Machine-learning estimates, not calculations

crystal & symmetry & case & method & result \\
\hline
α-Al2O3 & R-3c, #167 & Ga on the Al site complexed with Sn on the Al site (Ga_Al–Sn_Al) & ML-HSE & binding energy (positive if they attract) (Fermi level at mid-gap) 0.03 eV \\
zinc-blende GaAs & F-43m, #216 & Na on the Ga site complexed with Sn on the Ga site (Na_Ga–Sn_Ga) & estimated HSE & binding energy (positive if they attract) (Fermi level at the conduction band's bottom) 0.56 eV \\
4H-SiC & P6_3mc, #186 & Al on the Si site complexed with Mo on the C site (Al_Si–Mo_C) & ML-estimated HSE & binding energy (positive if they attract) (Al_Si(-1) + Mo_C(+1) → Al_Si–Mo_C(0)) 0.94 eV \\
ordered Hf0.5Zr0.5O2 & Pc, #7 & La on the Hf site complexed with the N interstitial (La_Hf–N_i), an ordered alloy & surrogate HSE & binding energy (positive if they attract) (Fermi level at the conduction band's bottom) 0.19 eV \\
monoclinic HfO2 & P2_1/c, #14 & Hf vacancy complexed with the O self-interstitial (V_Hf–O_i) & ML-HSE & binding energy (positive if they attract) (Fermi level at the conduction band's bottom) -0.61 eV \\
2H-MoS2 & P6_3/mmc, #194 & Mg on the Mo site complexed with N on the S site (Mg_Mo–N_S) & ML-estimated HSE & binding energy (positive if they attract) (Fermi level at the valence band's top) 0.7 eV \\
rhombohedral perovskite LaAlO3 & - & Sc on the Al site complexed with the H interstitial (Sc_Al–H_i) & surrogate HSE & binding energy (positive if they attract) (Sc_Al(0) + H_i(+1) → Sc_Al–H_i(+1)) 0.14 eV \\
bixbyite In2O3 & Ia-3 & P on O's site next to interstitial Mn & ML-HSE & binding energy (positive if they attract) (P_O(+5) + Mn_i(+2) → P_O–Mn_i(+7)) -2.41 eV \\
InGaZnO4 & P2/m, #10 & Al on the In site complexed with B on the In site (Al_In–B_In), an ordered alloy & ML-estimated HSE & binding energy (positive if they attract) (Al_In(0) + B_In(0) → Al_In–B_In(0)) 0.08 eV \\
monoclinic ZrO2 & - & Ba on the Zr site complexed with Cl on the O site (Ba_Zr–Cl_O) & estimated HSE & binding energy (positive if they attract) (Ba_Zr(-2) + Cl_O(0) → Ba_Zr–Cl_O(-2)) 0.89 eV \\
MgO & Fm-3m, #225 & As on the O site complexed with Ti on the Mg site (As_O–Ti_Mg) & ML-HSE & binding energy (positive if they attract) (As_O(+1) + Ti_Mg(+2) → As_O–Ti_Mg(+3)) -0.23 eV \\
hexagonal GaN & - & F interstitial complexed with the Fe interstitial (F_i–Fe_i) & ML-estimated HSE & binding energy (positive if they attract) (F_i(-1) + Fe_i(+1) → F_i–Fe_i(0)) 0.95 eV \\
diamond cubic Si & Fd-3m, #227 & substitutional Sc impurity complexed with a substitutional Zn impurity (Sc_Si–Zn_Si) & ML-estimated HSE & binding energy (positive if they attract) (Sc_Si(0) + Zn_Si(0) → Sc_Si–Zn_Si(0)) 1.68 eV \\
wurtzite AlN & P63mc & C on N's site next to Zn on Al's site & ML-predicted HSE & binding energy (positive if they attract) (C_N(+3) + Zn_Al(0) → C_N–Zn_Al(+3)) 3.17 eV \\
wurtzite ZnO & P6_3mc, #186 & C on the Zn site complexed with Nb on the Zn site (C_Zn–Nb_Zn) & estimated HSE & binding energy (positive if they attract) (C_Zn(+2) + Nb_Zn(+3) → C_Zn–Nb_Zn(+5)) -1.39 eV \\
Si2N2O & Cmc21 & Hf on Si's site next to Y on Si's site & ML-HSE & binding energy (positive if they attract) (Hf_Si(0) + Y_Si(-1) → Hf_Si–Y_Si(-1)) 0.17 eV \\